Source of all values: a machine-learned model estimating the named method's output, not calculations or measurements. Some random noise has been added.

Note on Cl$_{\mathrm{O}}$-Pd$_{\mathrm{Zr}}$ in monoclinic zirconia: binding energy (positive if they attract) (between neutral defects) with estimated DFT-HSE06 is 5.7 eV.
With estimated DFT-HSE06, the binding energy (positive if they attract) (between neutral defects) for the In_{Ti}-Se_{O} associate in rutile (O2Ti) is about 0.45 eV.
In estimated DFT-HSE06, the association energy (neutral defects, positive means attraction) associated with substitutional Au on the Si site neighboring interstitial Cl in 3C-SiC (F4̄3m, #216) is 1.8 eV.
The estimated DFT-HSE06 binding energy (neutral defects, > 0 is attractive) for a defect pair of a S dopant on an O site and a Cl interstitial defect in C-type Y2O3 is 0.8 eV.
Entry for Bi on Zn's site next to interstitial Au in zinc-blende ZnS (F-43m): estimated DFT-HSE06 binding energy (positive if they attract) (between neutral defects) = 2.17 eV.
